Properties predicted by machine learning for real and hypothetical materials (not first-principles results):

ML-r2SCAN+U predicts that VSrSi2O6 (space group C2/c) (remark: without LO-TO splitting) has a maximum zone-center phonon frequency (no LO-TO splitting) of 1045 1/cm. ML-r2SCAN predicts that PbLi4Ge2S6 (space group C2) (remark: without LO-TO splitting) has a maximum zone-center phonon frequency (no LO-TO splitting) of 422 1/cm. ML-r2SCAN gives Fe2MgCaO5 (space group Cmcm) (remark: without LO-TO splitting) a maximum zone-center phonon frequency (no LO-TO splitting) of 690 1/cm. ML-r2SCAN+U gives NiCr2O6 (space group R-3) (remark: without LO-TO splitting) a maximum zone-center phonon frequency (no LO-TO splitting) of 887 1/cm. ML-r2SCAN+U gives LuCu2ScO4 (space group P-3m1) (remark: without LO-TO splitting) a maximum zone-center phonon frequency (no LO-TO splitting) of 735 1/cm. ML-r2SCAN predicts that Y3N4 (space group P31m) (remark: without LO-TO splitting) has a maximum zone-center phonon frequency (no LO-TO splitting) of 1290 1/cm. ML-r2SCAN+rVV10 predicts that Ca2KCl5 (space group P21/m) (remark: without LO-TO splitting) has a maximum zone-center phonon frequency (no LO-TO splitting) of 289 1/cm. ML-r2SCAN predicts that NbNiSi (space group Pnma) (remark: without LO-TO splitting) has a maximum zone-center phonon frequency (no LO-TO splitting) of 426 1/cm.